Machine-learning estimates, not calculations

When C migration by the interstitial mechanism in HfSiO4 in I41/amd (zircon-type, charge 0) is calculated with surrogate hybrid DFT (HSE06), the migration barrier is 1.89 eV.
When S diffusing interstitially in Si2N2O in No. 36 (orthorhombic, 2+ charge state) is calculated with ML-estimated hybrid DFT (HSE06), the migration barrier is 1.08 eV.
We ran surrogate DFT (r2SCAN) on Zr migration by the interstitial mechanism in ZnSe in F-43m (zinc-blende, charge +4) and found that its migration barrier is 1.73 eV.
We ran ML-DFT (r2SCAN) on O diffusing interstitially in Al in No. 225 (fcc) and found that its migration barrier is 0.88 eV.
When Fe diffusing interstitially in Ga2O3 in No. 12 (β-phase, 1+ charge state) is calculated with ML-estimated DFT (r2SCAN), the migration barrier is 0.13 eV.
We ran ML-DFT (r2SCAN) on F migration by the vacancy mechanism in GaAs in F-43m (zinc-blende, on As's site, paired with a vacancy of As, charge -1) and found that its migration barrier is 2.54 eV.
We ran estimated hybrid DFT (HSE06) on Se migration by the interstitial mechanism in In2O3 in Ia-3 (bixbyite, charge 0) and found that its migration barrier is 1.3 eV.
We ran estimated DFT (r2SCAN) on diffusion of the O_{W}-V_{W} complex in W in No. 229 (bcc) and found that its migration barrier is 1.64 eV.
We ran surrogate DFT (r2SCAN) on He diffusing interstitially in TiN in No. 225 (rock-salt) and found that its migration barrier is 0.89 eV.
We ran ML-estimated DFT (r2SCAN) on Zr diffusing interstitially in CdTe in No. 216 (zinc-blende, 4+ charge state) and found that its migration barrier is 1.57 eV.
We ran surrogate DFT (r2SCAN) on P diffusing interstitially in SiC in No. 186 (4H, 2+ charge state) and found that its migration barrier is 1.8 eV.
When Mo diffusing interstitially in ZnTe in No. 216 (zinc-blende, 1+ charge state) is calculated with ML-DFT (r2SCAN), the migration barrier is 0.99 eV.
When Fe migration by the interstitial mechanism in ZnO in P63mc (wurtzite, charge 0) is calculated with ML-hybrid DFT (HSE06), the migration barrier is 0.74 eV.
When Y migration by the vacancy mechanism in TiC in Fm-3m (rock-salt, on Ti's site, paired with a vacancy of Ti) is calculated with estimated DFT (r2SCAN), the migration barrier is 5.01 eV.
When diffusion of the Te_{O}-V_{O} complex in Y2O3 in No. 206 (bixbyite, 2+ charge state) is calculated with ML-DFT (r2SCAN), the migration barrier is 2.45 eV.
We ran ML-DFT (r2SCAN) on Au migration by the vacancy mechanism in Ge in Fd-3m (diamond-cubic, on Ge's site, paired with a vacancy of Ge, charge -1) and found that its migration barrier is 1.06 eV.
We ran ML-predicted DFT (r2SCAN) on F diffusing interstitially in Nb in No. 229 (bcc) and found that its migration barrier is 0.74 eV.
When Co diffusing interstitially in GaP in No. 216 (zinc-blende, neutral charge state) is calculated with ML-estimated DFT (r2SCAN), the migration barrier is 0.42 eV.
When W diffusing interstitially in GeO2 in No. 152 (α-quartz, 6+ charge state) is calculated with ML-hybrid DFT (HSE06), the migration barrier is 1.73 eV.
When diffusion of the P_{O}-V_{O} complex in TiO2 in No. 141 (anatase, 1+ charge state) is calculated with ML-estimated DFT (r2SCAN), the migration barrier is 2.07 eV.
When diffusion of the C_{Si}-V_{Si} complex in Si in No. 227 (diamond-cubic, 1+ charge state) is calculated with ML-hybrid DFT (HSE06), the migration barrier is 2.86 eV.
We ran ML-predicted DFT (r2SCAN) on Ag diffusing interstitially in Cu2O in No. 224 (cuprite, 1+ charge state) and found that its migration barrier is 0.27 eV.
We ran ML-DFT (r2SCAN) on H migration by the interstitial mechanism in InGaZnO4 in P2/m (ordered crystalline, charge -1) and found that its migration barrier is 1.04 eV.
When La diffusing interstitially in YF3 in No. 62 (orthorhombic, 3+ charge state) is calculated with estimated DFT (r2SCAN), the migration barrier is 2.1 eV.